Approximate values from a learned model for possibly hypothetical materials (not simulated directly):

| Formula | Method | Remark | Total dielectric constant (electronic + ionic) |
|---|---|---|---|
| amorphous (Ta2O5)0.361(TiO2)0.571(ZrO2)0.068 | ML-r2SCAN | a learned potential made the glass | 23.0 |
| amorphous (SiO2)0.869(ZrO2)0.084(B2O3)0.047 | ML-r2SCAN | a learned potential made the glass | 4.29 |
| amorphous (SnO2)0.687(GeO2)0.287(P2O5)0.026 | ML-r2SCAN | a learned potential made the glass | 12.3 |
| amorphous Si64Tl36 oxide | ML-r2SCAN | a learned potential made the glass | 8.2 |
| amorphous Sb85B10P5 oxide | ML-r2SCAN | a learned potential made the glass | 14.4 |
| amorphous Si0.91La0.09O0.418N1.024 | ML-r2SCAN | a learned potential made the glass | 9.3 |
| amorphous Nb45Ta28Se27 | ML-r2SCAN | a learned potential made the glass | 18.6 |
| amorphous Ti41P26Te16S17 | ML-r2SCAN | a learned potential made the glass | 22.0 |
| amorphous Hf65Co22Mg13 oxide | ML-r2SCAN | a learned potential made the glass | 17.9 |
| amorphous Hf83Ba17 oxide | ML-r2SCAN | a learned potential made the glass | 17.3 |
| amorphous B48Mg39Sb13 oxide | ML-r2SCAN | a learned potential made the glass | 7.7 |
| amorphous (TiO2)0.798(ZrO2)0.138(Y2O3)0.064 | ML-r2SCAN | a learned potential made the glass | 28.9 |
| amorphous In3As35Se62 | ML-r2SCAN | a learned potential made the glass | 11.9 |
| amorphous Sb43Se41S16 | ML-r2SCAN | a learned potential made the glass | 27.8 |
| amorphous (Al2O3)0.626(GeO2)0.26(ZnO)0.114 | ML-r2SCAN | a learned potential made the glass | 9.0 |
| amorphous Te54Al46 oxynitride with 29% N | ML-r2SCAN | a learned potential made the glass | 14.5 |
| amorphous Si54Zr39Ir7 oxide | ML-r2SCAN | a learned potential made the glass | 9.0 |
| amorphous Si70Ba30 oxynitride with 50% N | ML-r2SCAN | a learned potential made the glass | 10.3 |
| amorphous (SnO2)0.43(ZnO)0.407(In2O3)0.163 | ML-r2SCAN | a learned potential made the glass | 15.1 |
| amorphous (HfO2)0.51(PbO)0.49 | ML-r2SCAN | a learned potential made the glass | 21.2 |
| amorphous (La2O3)0.681(MgO)0.235(ZrO2)0.084 | ML-r2SCAN | a learned potential made the glass | 25.7 |
| amorphous Si0.85Ti0.15O0.545N0.97 | ML-r2SCAN | a learned potential made the glass | 8.9 |
| amorphous Ge54Sb7Se25S14 | ML-r2SCAN | a learned potential made the glass | 21.9 |
| amorphous (Al2O3)0.266(ZnO)0.532(HfO2)0.203 | ML-r2SCAN | a learned potential made the glass | 12.0 |